# Learned estimates of DFT results (not simulated directly)

Formula  Functional  Remark  Result
amorphous Ge₆Si₁₁Te₈₃  ML-HSE06 hybrid DFT  a learned potential made the glass  estimated Eg (without band tails) 1.34 eV
amorphous 91.9SiO₂·8.1La₂O₃  ML-HSE06 hybrid DFT  a learned potential made the glass  estimated band gap including tail states 5.90 eV
amorphous Ga₇As₉Sb₆Se₇₈  ML-HSE06 hybrid DFT  a learned potential made the glass  estimated Eg (without band tails) 1.83 eV
amorphous Si18Ge23Ga15Te35S9  ML-r²SCAN+D3  a learned potential made the glass  estimated Eg (without band tails) 1.28 eV